Estimates, from a fitted model

Columns: ML-estimated band-gap energy [electron-volts]; ML-estimated coefficient of linear thermal expansion [10⁻⁶/K]; ML-estimated static dielectric constant; ML-estimated melting temperature T_m [kelvin]; ML-estimated total thermal conductivity [W/mK]
NbO$_{0.89}$N$_{0.25}$Br$_{0.75}$ is 1.1 11.5 12.7 1410 3.5
Bi0.9Sb0.1PO4 is 3.9 11.7 22.4 1177 1.7
CdSe$_{0.9}$S$_{0.1}$ is 1.7 4.3 9.9 1464 3.9
V3P2O9 is 1.1 9.9 8.9 1563 4.7
GeTe$_{0.99}$Se$_{0.01}$ is 0.64 14.9 104 890 1.7
Ba4Hf3Cl2S9 is 2.2 13.8 29.3 1746 0.9
hexagonal AlN$_{0.75}$Sb$_{0.25}$ (P6$_{3}$mc, hexagonal) is 1.5 5.7 12.2 1910 14
Rb$_{2}$LaTcSF$_{7}$ is 2.5 22.2 8.5 1052 1.0
AgBiS$_{0.51}$Se$_{1.49}$ is 0.56 18.9 89 1008 0.35
Ba3Ag2Sn2Se8 is 1.6 14.8 16.0 1205 0.50
Cu$_{3}$Sb$_{0.61}$Sn$_{0.39}$S$_{4}$ is 0.9 10.0 12.3 988 2.1
Li$_{6}$NI$_{2.4}$Br$_{0.6}$ is 3.1 28.5 10.2 932 0.9
PbBi$_{0.59}$Cl$_{1.41}$Te$_{4}$ is 0.73 19.5 48.5 741 0.50
Na$_{0.92}$K$_{0.08}$O$_{3}$ is 2.5 34.4 6.1 518 1.6
K$_{2}$Pr$_{2}$Te$_{5}$ is 0.9 19.7 14.0 1246 4.9
Ba$_{0.75}$Sr$_{0.25}$MgBiF is 0.8 18.6 15.3 1326 1.7
TmSCl is 3.9 14.4 9.8 1577 3.6
In0.2Ga0.8P is 2.2 5.2 11.4 1479 20
cubic TiRhSb (F$\bar{4}$3m, cubic) is 1.5 8.7 25.1 1797 14
Rb$_{0.6528}$Cs$_{0.0272}$Ga$_{0.64}$Ge$_{0.35}$S$_{2}$ is 3.2 19.9 7.9 1045 1.0
BaSO is 2.5 16.9 11.1 1350 1.7
Cu$_{1.92}$O$_{0.78}$N$_{0.225}$P$_{0.075}$ is 2.1 8.5 9.5 1317 2.2
Ba$_{2}$Sb$_{0.6}$As$_{1.4}$S$_{5}$ is 1.9 17.0 16.2 1148 0.70
Si$_{1.5}$Ge$_{0.5}$N$_{2}$O is 5.5 3.0 6.6 1922 20